Estimated by a model fitted to DFT

I41md NbAs(001) on P63/mcm Ti5Si3(10-10); ML-r2SCAN+rVV10; interface separation energy 4.49 J/m²
P6422 TaSi2(10-11) on R-3m RbDyS2(0001); ML-r2SCAN+rVV10 (remark: this method failed a lab check: work of separation); interface separation energy 0.37 J/m²
Im-3m Cr(100)/Fd-3m Si(100) interface; ML-r2SCAN+rVV10 (remark: this method failed a lab check: work of separation); interface separation energy 3.49 J/m²
P42/mnm MgSb2O6(100)/P4/nmm BaHBr(001) interface; ML-r2SCAN+rVV10; interface separation energy 0.72 J/m²
R-3m Sb2Te3(0001)/R-3m Al4C3(0001) interface; ML-r2SCAN+rVV10; interface separation energy 0.38 J/m²
C2/m NbSb2(20-1) on Pnma Ni2Si(100); ML-r2SCAN+rVV10; interface separation energy 2.58 J/m²
NiAl(110) on WO3(010) (monoclinic tungsten trioxide structure); ML-r2SCAN+rVV10 (remark: this method failed a lab check: a work of adhesion's change between two substrates); work of interfacial separation per unit area 1.26 J/m²
R-3m Sb(01-15)/Pm-3m YZn(111) interface; ML-r2SCAN+rVV10; interface separation energy 2.51 J/m²
Pm-3m TmTl(111)/Im-3m Nb(100) interface; ML-r2SCAN+rVV10; interface separation energy 2.72 J/m²
P21/m HfTe3(001)/P63/mmc Tm(10-10) interface; ML-r2SCAN+rVV10; interface separation energy 2.16 J/m²
Pm-3m FeNi3(100)/P63/mmc NiAs(10-11) interface; ML-r2SCAN+rVV10; interface separation energy 3.72 J/m²
Cmcm Sr2Ta2O7(010)/Fm-3m NaCl(110) interface; ML-r2SCAN+rVV10; interface separation energy 0.67 J/m²
R-3m Ti5Al2C3(0001) on C2/c CaAl4O7(110); ML-r2SCAN+rVV10 (remark: this method failed a lab check: work of separation); interface separation energy 2.35 J/m²
P63/mmc Er(0001)/R-3m Bi2Te2S(0001) interface; ML-r2SCAN+rVV10 (remark: this method failed a lab check: work of separation); interface separation energy 1.99 J/m²
P63/mmc TaS2(0001)/P-6m2 WN(10-10) interface; ML-r2SCAN+rVV10; interface separation energy 0.72 J/m²
Fm-3m TbN(100)/F-43m AlP(100) interface; ML-r2SCAN+rVV10; interface separation energy 1.64 J/m²